Machine-learning estimates, not calculations

estimated r²SCAN+rVV10 gives hexagonal MoS2(0001) on top of YNbO4(010) a work of separation of 0.28 J/m². estimated r²SCAN+rVV10 predicts that the Si-terminated CoSi(111)/Bi(0001) interface (remark: this method has passed no lab check, and failed one on pairs that react) has a work of separation of 1.44 J/m². estimated r²SCAN+rVV10 gives the TiC(001)/Fe(110) interface (remark: this method has passed no lab check, and failed one on pairs that react) a work of separation of 3.56 J/m². estimated r²SCAN+rVV10 gives P-6m2 MoC(10-10) on Fd-3m LiGa(110) a work of separation of 2.72 J/m².